These calculated values have been blurred a little, so none is exact

With approximate HSE06, we obtain for the N_O-Y_Hf pair in monoclinic HfO2 in P21/c (remark: the host may rearrange around N_O–Y_Hf(+1)) a binding energy of the +1 complex of 0.53 eV.

With approximate HSE06, we obtain for the C_Al-C_O pair in α-Al2O3 in R-3c (remark: a level of C_Al–C_O may be missing) a binding energy of the pair in charge state 0 of 4.1 eV.

With approximate HSE06, we obtain for C on N's site next to Ge on Al's site in wurtzite AlN in P63mc a binding energy (positive if they attract) (C_N(-1) + Ge_Al(+1) → C_N–Ge_Al(0)) of 1.65 eV.

Calculations on Cd on Ga's site next to Mn on Ga's site in wurtzite GaN in P63mc with approximate HSE06 yield a binding energy (positive if they attract) (between neutral defects) of 0.85 eV.

Calculations on the Al-on-Si substitution next to one O atom in an interstitial position in 4H-SiC with approximate HSE06 yield a neutral complex dissociation energy of 1.1 eV.

With approximate HSE06, we obtain for Ga occupying one Zr site as a nearest neighbour of F on the O sublattice in baddeleyite (ZrO2) a stabilization energy of the pair in F_O(+1) + Ga_Zr(-1) → F_O–Ga_Zr(0) of 0.51 eV.